Estimates, from a fitted model

# ML-estimated refractive index; ML-estimated Young's modulus [GPa]
Cd<sub>2</sub>Cs<sub>2</sub>F 2.27, 19
CsO<sub>14</sub>RbSV<sub>4</sub> 1.93, 55
Ca<sub>3</sub>In<sub>2</sub>O<sub>12</sub>Ti<sub>3</sub> 2.12, 200
F9Fe2H8N2Sc 1.48, 49
Be<sub>4</sub>NaNbO<sub>7</sub> 1.86, 210
Cu1.8S0.97Te0.03 3.18, 66
BBr<sub>12</sub>Tb<sub>3</sub> 1.93, 23
Er(InO2)3 2.00, 170